Estimates, from a fitted model

# ML-estimated Debye temperature [K]; ML-estimated bulk modulus K [GPa]
RbHgC3N3O3 = 165, 15
Cu(NiSe)2 (I4/mmm, No. 139) = 255, 80
Zr6Al2Ir = 297, 110
Sc2Ni = 306, 80
As2C = 291, 36
TaPdSi = 342, 210
EuErZnS3 = 262, 56
La0.75Y0.25Cu0.4Te2 = 209, 54
TaGaRu2 = 413, 270
Nd4Sc5Ge0.08Si3.92O22 = 519, 140
LiNiB6 = 922, 170
Zr2Ni0.76Fe0.24 = 225, 100
BaAgAuGeSe4 = 159, 36
FeNi2As2 = 313, 130
YCuCo4 = 351, 130
VSiS2 = 468, 90
YCdCu = 252, 74
Fe0.9Co0.1S = 332, 73
LuMn4.8Mg0.2 = 342, 100
Pd0.39Rh0.61 = 407, 230
LaMn3Ru4O12 = 473, 190
Zn2Os2N7 = 408, 170
AgZn2GaS4 = 302, 73
Gd5Sn3Si = 231, 62
NbIr2 = 371, 310
BaKOs4P4 = 268, 79
YbPPt2 = 211, 170
Sc3Ga5O12 (Ia-3d) = 630, 190
gadolinium disilicide = 336, 90
BWSe = 306, 75
LiSiNi4 = 433, 160
DyNbPdCoZr = 236, 120